Machine-learning estimates, not calculations

compound & case & theory & remark & result \\
\hline
bulk hexagonal BN & carbon at a boron site next to manganese at a boron site & surrogate HSE06 & - & binding energy (positive if they attract) (C_B(-1) + Mn_B(-1) → C_B–Mn_B(-2)) 0.8 eV \\
rock-salt MgO & Lu on Mg's site next to interstitial Fe & ML-predicted HSE06 & shallow levels aren't counted & energy of the +3/+2 transition above the valence band top 2.17 eV \\
monoclinic HfO2 & Sr_Hf substitution beside sodium substituting for hafnium & surrogate HSE06 & - & fixed-charge binding energy for Na_Hf(-1) + Sr_Hf(0) → Na_Hf–Sr_Hf(-1) 1.51 eV \\
wurtzite AlN & complex of a Mn_Al substitution and an iron atom at an interstitial site & ML-predicted HSE06 & - & stabilization energy of the pair in Mn_Al(-1) + Fe_i(+1) → Mn_Al–Fe_i(0) 1.28 eV \\